Estimated by a model fitted to DFT

compound; functional; remark; work of separation [J/m²]
PbI₂(0001) [4H polytype]/La₃TaO₇(110); ML-estimated r²SCAN+rVV10; -; 0.44
FeNi(101)/MgTiO₃(0001); ML-estimated r²SCAN+rVV10; this method failed a lab check: work of separation; 1.32
Fm-3m VN(100) on C2/m As2Te3(100); ML-estimated r²SCAN+rVV10; this method failed a lab check: work of separation; 0.45
Fm-3m PaN(100) on P-62m Pt2Ge(10-11); ML-estimated r²SCAN+rVV10; -; 3.51
Nb₃Al₂C(110)/Zr₅Ge₃(101̄0); ML-estimated r²SCAN+rVV10; -; 3.73
PtAl(111)/AcH₂(111); ML-estimated r²SCAN+rVV10; -; 2.9
TmMg(100)/SiGe(110); ML-estimated r²SCAN+rVV10; this method failed a lab check: work of separation; 3.15
Pm-3m TiRe(100) on Fm-3m Rh(111); ML-estimated r²SCAN+rVV10; -; 5.48
Rb₂PtCl₆(110)/NbFeSb(110); ML-estimated r²SCAN+rVV10; -; 1.39
SiO₂(100) (I4̄2d)/LiNbO₂(0001); ML-estimated r²SCAN+rVV10; -; 1.27
P-3m1 Ge2Sb2Te5(0001) on R-3m RbLaSe2(0001); ML-estimated r²SCAN+rVV10; -; 0.25
NbRuSb(100)/SnF₄(001); ML-estimated r²SCAN+rVV10; -; 1.4
Zr(101̄0)/Ag₂BaGeS₄(100); ML-estimated r²SCAN+rVV10; this method failed a lab check: work of separation; 2.42
Fe₃Al(110)/ZrSi₂(021); ML-estimated r²SCAN+rVV10; -; 3.18
Ti₃AlC(100)/BaSnO₃(100); ML-estimated r²SCAN+rVV10; this method failed a lab check: work of separation; 3.71
IrO₂(110)/RuB₂(001); ML-estimated r²SCAN+rVV10; -; 2.43